{"compound": "KH3P4O12", "space_group": "P1", "method": "ML-DFT (r2SCAN)", "hole density of states mass [m_e]": 18.0}
{"compound": "Mg3Rb2S4", "space_group": "Ibam", "method": "ML-r²SCAN+rVV10", "hole density of states mass [m_e]": 3.9}